Calculated results with some random noise added

| crystal | space group | system | method | remark | result |
|---|---|---|---|---|---|
| monoclinic HfO2 | - | diffusing Zr interstitials in the +4 charge state | approximate r2SCAN | - | migration barrier (along [1 0 0]) 2.23 eV |
| zinc-blende ZnTe | - | mobile interstitial Cl with charge -1 | approximate r2SCAN | - | kinetic barrier to long-range diffusion (in all three dimensions) 0.89 eV |
| InP | F-43m | Fe substituting In and migrating via a In vacancy carrying total charge -3, zinc-blende, unpaired electrons: 5 | approximate r2SCAN | - | hopping barrier for long-range diffusion (in all three dimensions) 1.34 eV |
| Al2O3 | - | interstitial Mn with charge +1, corundum | approximate r2SCAN | At the highest saddle the closed shell isn't the lowest electronic state; If the spin changes on the way, to 4 unpaired electrons, the barrier in r2SCAN could be as low as 2.69 eV; If the spin changes on the way, to 4 unpaired electrons, the barrier in HSE06 could be as low as 2.47 eV; If the spin changes on the way, to 2 unpaired electrons, the barrier in r2SCAN in the smaller cell could be as low as 3.43 eV | diffusion barrier (within the (0 0 1) plane) 4.36 eV |
| anatase TiO2 | - | Zr_Ti–V_Ti complex in the -4 charge state | approximate r2SCAN | The r2SCAN search in 96 sites also met a path whose top is at only about 2.0 eV | long-range migration barrier (in all three dimensions) 2.34 eV |
| C | - | diffusing Sn interstitials in charge state +2, diamond-cubic | approximate r2SCAN | r2SCAN's barrier changed by -0.55 eV from the smaller supercell to the larger, so it may not be converged in the cell's size; In r2SCAN a form with the displaced host atom further from the guest, or the host further rearranged, lies up to 0.5 eV below the lowest compact form | migration barrier (in all three dimensions) 4.59 eV |
| YF3 | Pnma | Ti_int, q = +2, orthorhombic, unpaired electrons: 2 | approximate r2SCAN | - | migration enthalpy (along [0 1 0]) 1.44 eV |
| SiC | - | diffusing P interstitials [+1], 3C, unpaired electrons: 2 | approximate r2SCAN | If the spin changes on the way, to 0 unpaired electrons, the barrier in HSE06 could be as low as 2.20 eV | diffusion barrier (in all three dimensions) 2.08 eV |